Rough figures, taken from calculations and perturbed at random.

Estimated p-type SBH for Pt₂B(0001) on top of gallium phosphide (111)B (remark: this method failed a lab check: a barrier's change between two metals on one substrate) (approximate r²SCAN+rVV10 with HSE06 band edges): 0.57 eV.
Density functional theory with approximate r²SCAN with HSE06 band edges puts the p-type SBH for crystalline niobium carbide/a-ZrO₂, interfacial oxygen 4.5 nm⁻² (remark: a learned potential made the glass; doubtful) at 3.80 eV.
Turning to the interface between a-Y₀.₆Be₀.₄O₁.₃ and gallium nitride (remark: a learned potential made the glass), the approximate r²SCAN with hybrid band edges valence band offset Ev(semiconductor) − Ev(insulator) amounts to about 1.2 eV.
We consider the erbium monosilicide/silicon(110) interface, with segregated Ge (remark: this method failed its lab check; 4f levels left out), for which the approximate r²SCAN with HSE06 band edges p-type SBH is 1.02 eV.
Turning to the tantalum trialuminide/cadmium telluride (001) interface (remark: this method failed its lab check), the approximate r²SCAN with HSE06 band edges p-type SBH amounts to about 1.16 eV.
In this work, the p-type SBH for the diplatinum silicide/AlGaN₂(0001) interface (remark: this method failed its lab check) at the approximate r²SCAN with HSE06 band edges level is 1.74 eV.
Method: approximate r²SCAN with HSE06 band edges; property: p-type SBH; structure: the lead/boron arsenide (001) interface (remark: this method failed a lab check: a barrier's change between two contacts on one III–V crystal; this method failed a lab check: a barrier's change between two nitrides or other such compounds on Si or Ge); value: about 0.4 eV.
